Output of a DFT surrogate for known or invented materials

- R-3 MgTiO3(01-12) on F-43m CdS(100): ML-r²SCAN+rVV10 with HSE06 band edges band offset VBM(film) − VBM(substrate) -1.8 eV
- tetragonal ZrO2(001)/tetragonal PdS(001) heterostructure: ML-r²SCAN+rVV10 with HSE06 band edges band offset VBM(film) − VBM(substrate) -3.0 eV
- orthorhombic AlTaO4(010)/hexagonal In2Se3(10-10) heterostructure: ML-r²SCAN+rVV10 with HSE06 band edges band offset VBM(film) − VBM(substrate) -1.9 eV
- C2/m Gd3BiO3(100) on R-3m RbNdS2(10-14): ML-r²SCAN+rVV10 with HSE06 band edges (remark: 4f levels left out) band offset VBM(film) − VBM(substrate) 3.3 eV
- monoclinic SrSiO3(11-1)/orthorhombic Ca3SiO(110) heterostructure: ML-r²SCAN+rVV10 with HSE06 band edges band offset VBM(film) − VBM(substrate) -5.7 eV
- orthorhombic CaSO4(001)/monoclinic BiSe2(100) heterostructure: ML-r²SCAN+rVV10 with HSE06 band edges band offset VBM(film) − VBM(substrate) -2.9 eV
- P21/c Sr2B2O5(001) on C2/c BiVO4(010): ML-r²SCAN+rVV10 with HSE06 band edges band offset VBM(film) − VBM(substrate) -0.3 eV
- trigonal Te(10-10)/trigonal SnSe2(0001) heterostructure: ML-r²SCAN+rVV10 with HSE06 band edges band offset VBM(film) − VBM(substrate) 1.2 eV